Rough figures, taken from calculations and perturbed at random.

As for Zn migration by the vacancy mechanism in Ta (Im-3m, bcc, on Ta's site, paired with a vacancy of Ta), the migration barrier for 3D diffusion with approximate r²SCAN comes out at about 1.09 eV.
For the carbon self-interstitial complexed with substitutional beryllium (C_{i}–Be_{C}) in C (No. 227) (remark: Be_C–C_i(0) has rearranged away from the named sites), we find the approximate r²SCAN association energy (Be_{C}′ + C_{i}^{•} ⇌ (Be_{C}–C_{i})^{×}, > 0 is attractive) to be 5.61 eV.
We report the approximate HSE06 association energy (neutral pair from neutral constituents, > 0 is attractive) for a substitutional yttrium impurity at the zirconium site complexed with a substitutional nitrogen impurity at the oxygen site (Y_{Zr}–N_{O}) in zircon-type ZrSiO4 as about 1.31 eV.
The approximate HSE06 (2+/0) transition level below the conduction band for the fluorine interstitial complexed with a substitutional phosphorus impurity at the silicon site (F_{i}–P_{Si}) in 4H-SiC (No. 186) is about 2.3 eV.
For Br_i at the Ge/Si(111) heterointerface (1.95×10¹⁴ per cm²) (remark: another sort of site lies lower), approximate r²SCAN gives the impurity energy at the interface relative to the Ge interior as 0.0 eV.
